the β-Ga1.25Al0.75O3/β-Al0.75In0.5Ga0.75O3 interface, strained to β-Al0.25Ga1.75O3 (−201) was studied in an ML model of a dielectric-dependent hybrid + SOC (remark: this method failed a lab check), where its valence band discontinuity ΔEv (positive if higher in β-Al0.75Ga1.25O3) equals -0.43 eV.
the KNbO3/Bi0.5Y0.5ScO3 interface, strained to LaScO3 (001) was studied in an ML model of a dielectric-dependent hybrid + SOC (remark: this method failed a lab check), where its valence band discontinuity ΔEv (positive if higher in KNbO3) equals -0.52 eV.